Machine-learning estimates (not simulated directly).

monolayer HfS2 in contact with Cr(100) was studied in ML-r²SCAN+rVV10, where its energy per unit area to separate the interface into unrelaxed slabs equals 3.32 J m-2.